Estimated by a model fitted to DFT

1. monoclinic ZrO2(110)/FeSi(100) interface: ML-r2SCAN+rVV10 work of separation 1.56 J/m²
2. MoGe2(001)/tetragonal ZrO2(101) interface: ML-r2SCAN+rVV10 (remark: this method failed a lab check: work of separation) work of separation 1.81 J/m²
3. AlB2-type YSi2(10-11)/Ti3InN(100) interface: ML-r2SCAN+rVV10 work of separation 2.48 J/m²
4. ScAlN2(100) [wurtzite (11-20)]/FeSe2(010) interface: ML-r2SCAN+rVV10 work of separation 0.74 J/m²
5. Imma BaAg2(011) on P21/c Mg3P2O8(011): ML-r2SCAN+rVV10 (remark: this method failed a lab check: work of separation) work of separation 0.66 J/m²
6. Cr5B3(101)/ZrMo2(110) interface: ML-r2SCAN+rVV10 work of separation 5.3 J/m²
7. Cmce P(010) on Cmcm CaSO4(001): ML-r2SCAN+rVV10 work of separation 0.23 J/m²
8. Cu3Au(111)/ZrO2(001) (baddeleyite structure) interface: ML-r2SCAN+rVV10 (remark: this method failed a lab check: a work of adhesion's change between two substrates) work of separation 0.9 J/m²
9. LaRh(111)/Na(100) interface: ML-r2SCAN+rVV10 work of separation 0.76 J/m²
10. V2C(010)/SiO2(101) [I-42d] interface: ML-r2SCAN+rVV10 (remark: this method failed a lab check: work of separation) work of separation 2.98 J/m²
11. Hf3Te2(001)/PdCoO2(0001) interface: ML-r2SCAN+rVV10 work of separation 2.21 J/m²
12. Zn(0001)/Ta2C(0001) (anti-CdI2 type) interface: ML-r2SCAN+rVV10 (remark: this method has passed no lab check, and failed one on pairs that react) work of separation 3.4 J/m²
13. V(110)/KO(111) interface: ML-r2SCAN+rVV10 (remark: this method failed a lab check: work of separation) work of separation 0.47 J/m²
14. Nb3B2(110)/MgSe2(110) interface: ML-r2SCAN+rVV10 (remark: this method failed a lab check: work of separation) work of separation 3.48 J/m²
15. Be(0001) on Sr-ended SrSnO3(010) (orthorhombic perovskite structure): ML-r2SCAN+rVV10 (remark: this method failed a lab check: a work of adhesion's change between two substrates) work of separation 0.99 J/m²
16. I4/mmm TiH2(112) on P212121 BeO2H2(001): ML-r2SCAN+rVV10 (remark: this method failed a lab check: work of separation) work of separation 0.82 J/m²